ML estimates for possibly hypothetical materials (not calculations)

Task: estimate the ML-r2SCAN+U result for monoclinic PbBi2Cu4Ba2OF19 (space group C2/c, #15).
Answer: predicted band gap with spin-orbit coupling 1.94 eV

Q: What does ML-DFT (r2SCAN) give for cubic Ni17Co12 (space group I-43m, #217)?
A: The predicted band gap with spin-orbit coupling is 0.01 eV.